TbMoO4Br [P-1], (100) surface; ML-r²SCAN; surface energy: 0.40 J/m2
F-43m CuI(110) on Pnma MoO3(100); ML-r2SCAN+rVV10 with HSE06 band edges; barrier height for holes going from CuI to MoO₃: 2.65 eV
AgAlTeS [I212121]; ML-r²SCAN; E_f: -0.63 eV atom⁻¹
amorphous Zn65Si25Sn10 oxide; ML-r²SCAN (remark: a learned potential made the glass); static k value: 10.5
cubic Mn [Fm3̄m], single calcium impurity atom; ML-r²SCAN; solution energy relative to the elemental solute: 1.98 eV
orthorhombic La₃Bi₅O₈I₄F₄ [Cmm2]; ML-r²SCAN; electronic dielectric permittivity εel (r2SCAN meta-GGA): 5.45
amorphous Ge12S83Te5; ML-r2SCAN+rVV10 (remark: a learned potential made the glass); mass per unit volume: 2.49 g/cm^3
tetragonal Tl₄Cr₃In₂O₁₄ [P4/mmm]; ML-r²SCAN; hole effective mass: 2.11 m₀